Calculated results with some random noise added

When Cl on C's site next to Si on C's site in 4H-SiC in P63mc is calculated with approximate HSE06, the (2+/+) level relative to the valence band maximum is 2.08 eV.
We ran approximate HSE06 on Be on Ga's site next to Li on Ga's site in beta-Ga2O3 in C2/m (remark: the host may rearrange around Be_Ga–Li_Ga(+2); the host may rearrange around Be_Ga–Li_Ga(+1)) and found that its (2+/+) level relative to the valence band maximum is 0.52 eV.
We ran approximate HSE06 on the silicon-silicon pair (Si_B–Si_B) in c-boron nitride and found that its (+/0) level relative to the valence band maximum is 4.71 eV.
We ran approximate HSE06 on the titanium-lanthanum pair (Ti_Hf–La_Zr) in ordered Hf₀.₅Zr₀.₅O₂ in Pc (compositionally ordered alloy) and found that its (2-/3-) level relative to the valence band maximum is 5.42 eV.
When B on Si's site next to interstitial K in alpha-quartz SiO2 in P3221 is calculated with approximate HSE06 (remark: the host may rearrange around B_Si–K_i(-2); some electrons of B_Si–K_i(-2) may be the host's own), the (0/2-) level relative to the valence band maximum is 7.58 eV.
We ran approximate HSE06 on P on Si's site next to a vacancy of Ge in zinc-blende SiGe in F-43m (an ordered alloy) (remark: P_Si–v_Ge(+1) can rearrange into a lower defect; P_Si–v_Ge(0) can rearrange into a lower defect; at or just beyond a band edge in HSE06) and found that its (+/0) level relative to the valence band maximum is -0.31 eV.
We ran approximate HSE06 on a vacancy of Al next to a vacancy of O in alpha-Al2O3 in R-3c and found that its (+/0) level relative to the valence band maximum is 1.33 eV.
We ran approximate HSE06 on the titanium-sulfur pair (Ti_Hf–S_O) in baddeleyite-type hafnium dioxide and found that its (0/-) level relative to the valence band maximum is 3.91 eV.